Properties predicted by machine learning for possibly hypothetical materials (not first-principles results).

Within ML-PBEsol+SOC, BiInS2 (P-3m1, #164) is found to have a phonon-limited resistivity at 300 K of 63 μΩ cm.
ZrIrSi (Pnma, #62) was studied in ML-r²SCAN, where its phonon-limited resistivity at 300 K equals 76 μΩ cm.
Sc4GaC2S (P-31m, #162) was studied in ML-r²SCAN, where its phonon-limited resistivity at 300 K equals 38.4 μΩ cm.
Within ML-r²SCAN, La6RuRh2Pd (R3, #146) is found to have a phonon-limited resistivity at 300 K of 74 μΩ cm.
Within ML-r²SCAN, MoAl (P6_3/m, #176) is found to have a phonon-limited resistivity at 300 K of 38.1 μΩ cm.
Within ML-r²SCAN, La7Rh5 (C2/m, #12) is found to have a phonon-limited resistivity at 300 K of 92 μΩ cm.
YMn4Al8 (I4/mmm) was studied in ML-r²SCAN, where its phonon-limited resistivity at 300 K equals 38.9 μΩ cm.
Within ML-r²SCAN, Mn4FeGa (C2/m, #12) is found to have a phonon-limited resistivity at 300 K of 49 μΩ cm.
Within ML-r²SCAN, Er3Ta3MnV6Ge4 (P-4m2, #115) is found to have a phonon-limited resistivity at 300 K of 98 μΩ cm.
Within ML-r²SCAN, Mn2Sb3Te (Pm) is found to have a phonon-limited resistivity at 300 K of 46.3 μΩ cm.
Within ML-GGA-PBEsol, NiGe2Rh (I4/m) is found to have a phonon-limited resistivity at 300 K of 25.1 μΩ cm.
Mn2CoRu (I-4m2, #119) was studied in ML-GGA-PBEsol, where its phonon-limited resistivity at 300 K equals 26.8 μΩ cm.
Within ML-r²SCAN, MoFe3 (P63/mmc) is found to have a phonon-limited resistivity at 300 K of 39.1 μΩ cm.
Within ML-r²SCAN, La2VZn5Ga4Pt3Rh (P4mm, #99) is found to have a phonon-limited resistivity at 300 K of 51 μΩ cm.
Y4GePSe2 (P2/m, #10) was studied in ML-r²SCAN, where its phonon-limited resistivity at 300 K equals 20.7 μΩ cm.
Sc5PS4 (Immm, #71) was studied in ML-r²SCAN, where its phonon-limited resistivity at 300 K equals 26.5 μΩ cm.
Within ML-r²SCAN, L12 ScRh3 is found to have a phonon-limited resistivity at 300 K of 14.2 μΩ cm.
Within ML-PBEsol+SOC, HfTh3InSi2Pd2 (P4/nmm) is found to have a phonon-limited resistivity at 300 K of 67 μΩ cm.
Ni3RhRu4 (Pm, #6) was studied in ML-r²SCAN, where its phonon-limited resistivity at 300 K equals 30.0 μΩ cm.
Within ML-GGA-PBEsol, Sb4Pt3 (Immm) is found to have a phonon-limited resistivity at 300 K of 19.4 μΩ cm.
Within ML-r²SCAN, Hf3In9Fe15Si11 (P-6m2, #187) is found to have a phonon-limited resistivity at 300 K of 112 μΩ cm.
Zr3HfN4 (Pm-3m) was studied in ML-r²SCAN, where its phonon-limited resistivity at 300 K equals 14.9 μΩ cm.
VCuGe (Pnma, #62) was studied in ML-r²SCAN, where its phonon-limited resistivity at 300 K equals 61 μΩ cm.
Ba4AlSi6Pd6 (C2, #5) was studied in ML-r²SCAN, where its phonon-limited resistivity at 300 K equals 59 μΩ cm.